Machine-learning estimates, not calculations

ML-estimated r2SCAN+rVV10 predicts that P4/mmm SrNb4O6(001) on P63/mmc Ru(0001) has a work of separation of 1.79 J/m².
ML-estimated r2SCAN+rVV10 gives the Pm-3m SrMg(111)/Pnma Sr3GeO(010) interface (remark: this method failed a lab check: work of separation) a work of separation of 1.07 J/m².
ML-estimated r2SCAN+rVV10 predicts that P63/mmc Ti2GaC(0001) on P63/mcm Ti5Si3(10-10) has a work of separation of 4.51 J/m².
ML-estimated r2SCAN+rVV10 predicts that the Pmmn Ag3Sn(001)/P63/mmc LiO(10-12) interface (remark: this method failed a lab check: work of separation) has a work of separation of 1.14 J/m².
ML-estimated r2SCAN+rVV10 predicts that the Cmce KO(010)/Fm-3m NaI(100) interface has a work of separation of 0.41 J/m².
ML-estimated r2SCAN+rVV10 gives I4/mmm HfH2(112) on Pnma SrCaGe(001) (remark: this method failed a lab check: work of separation) a work of separation of 1.54 J/m².
ML-estimated r2SCAN+rVV10 gives the I4/mcm W2B(211)/Pm-3m CsCl(100) interface (remark: this method failed a lab check: work of separation) a work of separation of 0.68 J/m².
ML-estimated r2SCAN+rVV10 predicts that Fd-3m TiW(110) [bcc (110)] on C2/m Al2O3(100) (remark: this method failed a lab check: work of separation) has a work of separation of 1.17 J/m².
ML-estimated r2SCAN+rVV10 gives the Pm-3m ScRh3(100)/Pa-3 PdAs2(100) interface a work of separation of 3.37 J/m².
ML-estimated r2SCAN+rVV10 predicts that P4/mmm NbRu(111) on C2/m Ni3Sn4(20-1) has a work of separation of 3.59 J/m².
ML-estimated r2SCAN+rVV10 gives Pm-3m VTc(110) on P63/mmc BN(0001) (remark: this method failed a lab check: work of separation) a work of separation of 0.46 J/m².
ML-estimated r2SCAN+rVV10 gives the R-3m PdCoO2(0001)/Pm-3m Ni3Si(100) interface a work of separation of 5.35 J/m².